Values estimated by a neural network.

| formula | space group | method | cohesive energy per atom [eV/atom] |
|---|---|---|---|
| Ni4PtIr3 | C2/m, #12 | ML-r2SCAN meta-GGA | 5.71 |
| RhGa2Zn | Cmmm, #65 | ML-r2SCAN meta-GGA | 3.49 |
| Hf4InSnC2 | P-6m2 | ML-r2SCAN meta-GGA | 6.65 |
| CsAlZn2Te3O | P-1, #2 | ML-r2SCAN+rVV10 | 3.39 |
| BaIrCuZn | R3m | ML-r2SCAN meta-GGA | 3.84 |
| MnCoGaAl | I-4m2, #119 | ML-r2SCAN meta-GGA | 3.87 |
| In2AlAs3 | I-4m2, #119 | ML-r2SCAN meta-GGA | 3.27 |
| NbPdO4 | Cm, #8 | ML-r2SCAN+rVV10 | 5.59 |
| SrGa2Sb2 | P6_3/mmc, #194 | ML-r2SCAN+rVV10 | 3.31 |
| KAcCr2O8 | P-3m1, #164 | ML-r2SCAN meta-GGA | 5.30 |
| Ti2BO | P-6m2, #187 | ML-r2SCAN meta-GGA | 6.38 |
| In2GeS5 | P21/c | ML-r2SCAN+rVV10 | 3.69 |
| Y2HfGa9Ni2 | Immm | ML-r2SCAN meta-GGA | 4.08 |
| CrCuGe2 | Pmn21 | ML-r2SCAN+rVV10 | 3.94 |
| BaPb31Se32 | Pm-3m | ML-r2SCAN+rVV10 | 3.59 |
| Mn5Zn7 | I4mm, #107 | ML-r2SCAN meta-GGA | 2.29 |
| ordered Sc0.25In0.75N | Cm, #8 | ML-r2SCAN meta-GGA | 4.30 |
| Y5Zn5GaIr2Pt | P4mm | ML-r2SCAN meta-GGA | 4.34 |
| CaTc8Ru47 | P-6m2 | ML-r2SCAN meta-GGA | 6.27 |
| Nb27SiGe2 | P4/mbm, #127 | ML-r2SCAN meta-GGA | 6.31 |
| TlLuF6 | P4_2/mcm, #132 | ML-r2SCAN meta-GGA | 4.57 |
| Ca5V3O13 | P-6, #174 | ML-r2SCAN meta-GGA | 5.98 |
| Ta4O5 | I4/m, #87 | ML-r2SCAN meta-GGA | 7.54 |
| Y3Mg2As2PdZn | Amm2, #38 | ML-r2SCAN meta-GGA | 4.02 |
| As12O25 | P2_1/m, #11 | ML-r2SCAN+rVV10 | 4.16 |
| VAg3Pd5Ru3 | Im-3m | ML-r2SCAN meta-GGA | 4.31 |
| Pb6O(BO3)3F | Pbcm, #57 | ML-r2SCAN meta-GGA | 5.10 |
| LaNi2Au9 | I4_1/amd, #141 | ML-r2SCAN meta-GGA | 3.86 |
| ThSc2Au | Cmcm | ML-r2SCAN meta-GGA | 4.77 |
| Zr2N | P4/nmm, #129 | ML-r2SCAN+rVV10 | 6.95 |
| FeNb3O9 | C2/c, #15 | ML-r2SCAN meta-GGA | 6.43 |
| ZrIrSb | F-43m | ML-r2SCAN+rVV10 | 6.52 |